formula; space group; theory; effective hole mass [mₑ]
CsO2 (cesium superoxide); Pbca; ML-DFT-r2SCAN; 6.7
Ge2As2S7; Fdd2; ML-r2SCAN+rVV10; 3.7
Rb7VCl12; R-3; ML-DFT-r2SCAN; 8.8
MgCdGa2SeS4; Pna21; ML-DFT-r2SCAN; 1.75